To the reader: each result here is what a machine-learned model estimates the named functional would give, not a calculation or measurement. Some random noise has been added.

Estimated r2SCAN | an interface between Y2Au and Si(001) containing Na at an interstitial site (remark: an idealized interface) | bulk-to-interface transfer energy (dopant energy at the best interface site minus that in the semiconductor) | -1.14 eV
For the Ti interstitial at the interface of YCu2 on Ge(001) (remark: an idealized interface), the best-site segregation energy at the estimated r2SCAN level of theory is -2.4 eV.
The entry for a single As atom replacing Si at the plane of contact between TaNi2 (relaxed from COD 1522278) and Si(111) (remark: an idealized interface) records the estimated r2SCAN dopant segregation energy (positive if the dopant prefers the semiconductor interior to every interface site) as -0.9 eV.
Q: What is the estimated r2SCAN dopant segregation energy (positive if the dopant prefers the semiconductor interior to every interface site) for substitutional P at the junction of CaGe2 and Si(111) (remark: an idealized interface)? A: -1.20 eV.
What does estimated r2SCAN give for the interface segregation energy (lowest-energy interface site minus semiconductor bulk site) of an interface between Ti3Rh5 and Si(111) containing Al at an interstitial site (remark: an idealized interface)? -3.25 eV.
We report the estimated r2SCAN interfacial dopant segregation energy for an interstitial Pd atom at the buried interface of La5Si3-covered Si(001) (remark: an idealized interface) as about -1.6 eV.
We report the estimated r2SCAN best-site segregation energy for interstitial Zn where CoAl meets Si(001) (remark: an idealized interface) as -1.83 eV.
Question: For the Ti_i defect at an interface site in the Rh/Ge(001) stack (remark: an idealized interface), what is the segregation energy (energy change on moving the dopant from inside the semiconductor to its most stable interface site) in estimated r2SCAN? Answer: -3.2 eV.
Our estimated r2SCAN estimate of the dopant segregation energy (positive if the dopant prefers the semiconductor interior to every interface site) for an interface between Er and Si(111) containing one W atom in an interstitial position (remark: an idealized interface) is -1.25 eV.
Within estimated r2SCAN, the interface segregation energy (lowest-energy interface site minus semiconductor bulk site) for the Zr interstitial at the buried interface of ScGe (CrB type)-covered Si(001) (remark: an idealized interface) comes to about -3.2 eV.
The interfacial dopant segregation energy that estimated r2SCAN assigns to the Au/Si(111) heterointerface hosting the B_i defect (remark: an idealized interface) is -2.03 eV.
Entry for Sn at a site normally held by Si at the buried interface of Ag3Sb (relaxed from COD 1510041)-covered Si(111) (remark: an idealized interface): estimated r2SCAN minimum segregation energy (interface minus semiconductor interior, at the most favourable site) = -0.6 eV.
The estimated r2SCAN result for the segregation energy of the C_i defect at the plane of contact between TiAl3 and Ge(111) (remark: an idealized interface) is -3.1 eV.
